Rough figures, taken from calculations and perturbed at random

crystal; symmetry; case; method; remark; result
C; Fd-3m; S_C substitutional defect as a nearest neighbour of Ge substituting for C; approximate HSE06; -; binding energy for Ge_C(0) + S_C(+1) → Ge_C–S_C(+1) -0.53 eV
m-HfO2; -; nearest-neighbour configuration of the Nb-on-Hf substitution and an interstitial H atom; approximate HSE06; -; -1/-2 level relative to the VBM 5.08 eV
zinc-blende GaAs; -; nearest-neighbour pair of As on the Ga sublattice and C substituting for As; approximate HSE06; -; +1/0 transition level relative to the CBM (downward) 0.16 eV
alpha-quartz SiO2; P3221; single Ga atom replacing Si with Ga at a site normally held by Si as its nearest neighbour; approximate HSE06; -; energy gain upon Ga_Si(0) + Ga_Si(0) → Ga_Si–Ga_Si(0) 1.12 eV
wurtzite AlN; -; substitutional Ga on the Al site paired with the Al vacancy at nearest-neighbour distance; approximate HSE06; "Ga_Al–v_Al can rearrange into a lower defect; v_Al can rearrange into a lower defect"; binding energy (positive if they attract) (Ga_Al(0) + v_Al(+1) → Ga_Al–v_Al(+1)) -0.11 eV
α-GaN; -; complex of Cd substituting for Ga and substitutional Cd on the Ga sublattice; approximate HSE06; -; thermodynamic +1/0 level above the valence band 0.49 eV
4H-carborundum; -; defect pair of interstitial carbon and vanadium incorporated on the silicon sublattice; approximate hybrid DFT (HSE06); at or just beyond a band edge in HSE06; transition level above valence band (-1/-2) 3.17 eV
silicon; -; B at a site normally held by Si with B substituting for Si as its nearest neighbour; approximate HSE06; -; association energy for B_Si(-1) + B_Si(-1) + 2 h⁺ → B_Si–B_Si(0) -0.32 eV
zircon-type HfSiO4; -; N_O-P_Si pair; approximate HSE06; -; charge-neutral pair binding energy 5.38 eV
β-Ga2O3; C2/m; Ca_Ga-N_O complex; approximate HSE06; -; ε(-1/-2) above the valence band maximum 3.23 eV
zincite (ZnO); -; Ag_Zn-S_O pair; approximate HSE06; -; neutral binding energy 0.56 eV
α-Al2O3; -; Ga on Al's site next to Mg on Al's site; approximate HSE06; -; charge transition level (+2/+1) below the conduction band minimum 8.01 eV
hexagonal La2O3; -; V_La-V_O pair; approximate HSE06; -; -2/-3 ionization level above the VBM 5.05 eV
HfZrO4; Pc; Mg on Hf's site next to Sc on Hf's site, an ordered alloy; approximate HSE06; "the host may rearrange around Mg_Hf–Sc_Hf(+1); the host may rearrange around Mg_Hf–Sc_Hf(0)"; ε(+1/0) − E_V 1.02 eV
cuprite Cu2O; -; mobile interstitial Ge in the 0 charge state; approximate HSE06; The lowest form's or the saddle's largest moves, in the smaller cell and then in HSE06, add up to over 0.8 Å, so HSE06's value is less sure; activation energy for migration (in all three dimensions) 0.76 eV
WS2; -; Mn on interstitial sites in charge state 0, bulk 2H, unpaired electrons: 3; approximate r2SCAN; In r2SCAN, at the highest saddle, 1.0 electrons are in levels that lie above the host's conduction edge or under 0.15 eV below it, so they may be the host's, and the defect may not hold this charge there; migration barrier (within the (0 0 1) plane) 0.08 eV
h-BN; P63/mmc; Al on B's site next to N on B's site; approximate HSE06; -; transition level above valence band (+1/0) 2.8 eV
zinc-blende ZnSe; F-43m; complex of an Al_Zn substitution and a H_i interstitial; approximate HSE06; -; thermodynamic +2/0 level above the valence band 0.92 eV
diamond-cubic Ge; Fd-3m; gallium replacing a germanium atom paired with a missing germanium atom; approximate HSE06; -; binding energy (positive if they attract) (Ga_Ge(-1) + v_Ge(-1) → Ga_Ge–v_Ge(-2)) 0.44 eV
monoclinic ZrO2; -; F replacing an O atom next to Y in place of one Zr atom; approximate HSE06; -; pair binding energy (F_O(0) + Y_Zr(-1) → F_O–Y_Zr(-1)) 0.42 eV
β-Si3N4; -; mobile interstitial Zn carrying total charge +2; approximate r2SCAN; The lowest form's or the saddle's largest moves, in the smaller cell and then in HSE06, add up to over 0.8 Å, so HSE06's value is less sure; migration barrier (along [0 0 1]) 0.36 eV
2H-MoS2; -; substitutional C on the S site in the first coordination shell of W at a site normally held by Mo; approximate HSE06; -; pair binding energy (C_S(0) + W_Mo(0) → C_S–W_Mo(0)) -0.11 eV
bixbyite Y2O3; -; vacant O site directly beside the O vacancy; approximate HSE06; -; binding energy (positive if they attract) (v_O(+1) + v_O(+1) → v_O–v_O(+2)) 0.04 eV
bulk 2H-WSe2; -; one N atom in place of a host Se atom with a single Se vacancy as its nearest neighbour; approximate HSE06; N_Se–v_Se(-2) has its parts in two layers; transition level above valence band (-1/-2) 1.38 eV
cubic In2O3; -; Zr on In's site next to interstitial F; approximate HSE06; -; +1/0 thermodynamic level (from VBM) 0.67 eV